Estimated by a model fitted to DFT

{"compound": "SiC", "space_group": "P63mc", "system": "W_i migration, 4H, 3+ charge state", "method": "ML-estimated r2SCAN", "migration barrier [eV]": 2.33}
{"compound": "LiTaO3", "space_group": "R3c", "system": "Pd_i migration, rhombohedral, 2+ charge state", "method": "ML-estimated r2SCAN", "migration barrier [eV]": 1.82}
{"compound": "GaAs", "space_group": "F-43m", "system": "Ta migration by the vacancy mechanism, zinc-blende, on Ga's site, paired with a vacancy of Ga, charge -1", "method": "ML-predicted HSE06", "migration barrier [eV]": 2.03}
{"compound": "AlAs", "space_group": "F-43m", "system": "vacancy-mediated Cd diffusion on the Al sublattice, zinc-blende, 4- charge state", "method": "ML-estimated r2SCAN", "migration barrier [eV]": 1.9}
{"compound": "Al2O3", "space_group": "R-3c", "system": "Ge migration by the interstitial mechanism, corundum, charge +2", "method": "surrogate r2SCAN", "migration barrier [eV]": 2.44}
{"compound": "ZrO2", "space_group": "P21/c", "system": "Ge_i migration, monoclinic, 2- charge state", "method": "ML-predicted HSE06", "migration barrier [eV]": 1.94}
{"compound": "TiO2", "space_group": "I41/amd", "system": "As_i migration, anatase, 3+ charge state", "method": "ML-r2SCAN", "migration barrier [eV]": 1.38}
{"compound": "Si", "space_group": "Fd-3m", "system": "vacancy-mediated Ta diffusion on the Si sublattice, diamond-cubic, 2+ charge state", "method": "surrogate r2SCAN", "migration barrier [eV]": 2.04}
{"compound": "GaP", "space_group": "F-43m", "system": "Mo migration by the interstitial mechanism, zinc-blende, charge +2", "method": "ML-r2SCAN", "migration barrier [eV]": 1.29}